Within ML-r2SCAN+rVV10 with HSE06 band edges, trigonal Sm2O2S(0001) grown on trigonal CaMg2As2(10-11) (remark: 4f levels left out) is found to have a band offset VBM(Sm2O2S) − VBM(CaMg2As2) of -2.18 eV.
Within ML-r2SCAN+D3, amorphous As63Ge37 (remark: a learned potential made the glass) is found to have a formation energy of -0.04 eV per atom.
Within ML-r2SCAN meta-GGA, the a-SiO2/a-HfO2 interface with W–Ag oxide interlayer (cation ratio 75:25) (remark: a learned potential made the glass; this method failed a lab check; the HfO2 is largely crystalline) is found to have a Vth shift of -0.519 V.
Within ML-r2SCAN meta-GGA, amorphous Si16.7Al10.8Sr9.6Ti4.6O38.5N19.8 (remark: a learned potential made the glass) is found to have a predicted bandgap energy with band tails included of 2.52 eV.
Within ML-r2SCAN meta-GGA, amorphous zirconium-silicon-nitrogen-hydrogen (4 at.% Zr, 83 at.% Si, 6 at.% N and 7 at.% H, 2.258 g/cm3) (remark: a learned potential made the glass) is found to have a static k value of 16.3.
Hf2S in Pnma was studied in ML-r2SCAN meta-GGA, where its formation enthalpy equals -1.12 eV per atom.
a (010)-oriented monoclinic Cs3LaCl6 surface in C2/c (from the bulk band edges) was studied in ML-r2SCAN+rVV10, where its ionization energy equals 6.44 eV.
Within ML-r2SCAN+rVV10 with HSE06 band edges, the Se_P defect in rhombohedral CuSbP2Te6 in R-3 (remark: further charges may be stable) is found to have a transition level ε(0/+) measured from the VBM of 0.61 eV.
Within ML-HSE06 + spin-orbit coupling, Zn0.9375Mg0.0625O/In0.125Al0.5625Ga0.3125N, coherently strained to (0001)-oriented In0.1875Ga0.8125N (remark: this method failed a lab check) is found to have a band offset VBM(Mg0.0625Zn0.9375O) − VBM(In0.125Al0.5625Ga0.3125N) of 0.19 eV.
Within ML-HSE06 hybrid DFT, trigonal Sc2N in P-3m1 is found to have a predicted electronic band gap of 0.00 eV.
Within ML-r2SCAN meta-GGA, the V_Y× defect in tetragonal Y2O2(SO4) in I-42m (Y-rich) is found to have an E_f of 14.65 eV.
Fm-3m ScSe(100) on P-3m1 La2O3(0001) was studied in ML-r2SCAN+rVV10 (remark: this method failed a lab check), where its ideal work of separation equals 1.01 J/m^2.
Within ML-r2SCAN meta-GGA, cubic Sc3O4 in I-43d is found to have a predicted electronic band gap of 0.00 eV.
Within ML-r2SCAN meta-GGA, a (031)-oriented orthorhombic RbLi6(AlO3)2F surface in Pnma is found to have a surface formation energy of 0.96 J/m^2.
Within ML-HSE06 hybrid DFT, hexagonal Mg10Se5S2O3 in P-6m2 is found to have an optical dielectric constant of 4.99.
Within ML-r2SCAN+rVV10 with HSE06 band edges, rhombohedral Al2O3(0001) grown on trigonal CaMg2As2(0001), lattice match 2 is found to have a band offset VBM(Al2O3) − VBM(CaMg2As2) of -4.40 eV.